SrBiSe$_2$I in Cmcm
functional: ML-GW (G0W0@r²SCAN)
estimated least direct gap with spin-orbit coupling: 1.79 eV

Cs$_2$KLi$_2$ReO$_6$ in P$\bar{1}$
functional: ML-HSE06
estimated least direct gap with spin-orbit coupling: 3.78 eV

K$_4$Na$_2$CdTe$_4$I$_4$Cl$_3$ in P2$_1$/c
functional: ML-HSE06
estimated least direct gap with spin-orbit coupling: 1.22 eV

ordered K$_{0.8}$Rb$_{0.2}$Br in Immm
functional: ML-r²SCAN+rVV10
estimated least direct gap with spin-orbit coupling: 4.82 eV

Sc$_3$Al$_4$Ge$_6$P$_3$Se$_{13}$S$_3$ in Pm
functional: ML-HSE06
estimated least direct gap with spin-orbit coupling: 1.49 eV

Rb$_4$Hg$_8$Se$_3$S$_9$ in Ibam
functional: ML-r²SCAN+rVV10
estimated least direct gap with spin-orbit coupling: 1.86 eV

Fr$_2$CdCuF$_6$ in I4/mmm
functional: ML-HSE06
estimated least direct gap with spin-orbit coupling: 4.11 eV

BeVInN$_6$O$_{18}$ in C222$_1$
functional: ML-r²SCAN
estimated least direct gap with spin-orbit coupling: 1.40 eV

Na$_4$YbSi$_2$Te$_6$ in C2
functional: ML-r²SCAN+rVV10
estimated least direct gap with spin-orbit coupling: 0.37 eV

AsHTeS in P-1
functional: ML-r²SCAN+rVV10
estimated least direct gap with spin-orbit coupling: 1.31 eV

NaPaSnO$_5$ in C2/c
functional: ML-HSE06
estimated least direct gap with spin-orbit coupling: 4.76 eV

K$_6$PoS$_2$ in P31m
functional: ML-r²SCAN+rVV10
estimated least direct gap with spin-orbit coupling: 1.32 eV

Ac$_2$SnAt$_2$ in R$\bar{3}$m
functional: ML-HSE06
estimated least direct gap with spin-orbit coupling: 0.66 eV

C$_{15}$H$_{15}$N$_5$O$_2$ in P$\bar{1}$
functional: ML-HSE06
estimated least direct gap with spin-orbit coupling: 3.18 eV

PbAsO$_2$Cl in P2$_1$2$_1$2$_1$
functional: ML-HSE06
estimated least direct gap with spin-orbit coupling: 4.04 eV

SrYCuS$_3$ in P2$_1$/m
functional: ML-r²SCAN
estimated least direct gap with spin-orbit coupling: 0.96 eV